# Learned estimates of DFT results for known or invented materials (not calculations)

orthorhombic bismuth orthovanadate, H_{i}, defect formation energy minimized over growth conditions / ML-r2SCAN with HSE06 band edges (remark: further charges may be stable) / formation energy for EF in the middle of the band gap -0.07 eV
Mg2SnS4 (space group Fd-3m), interstitial Mg, in the growth that favours it most / ML-r2SCAN+rVV10 with HSE06 band edges (remark: further charges may be stable) / formation energy for EF in the middle of the band gap 0.94 eV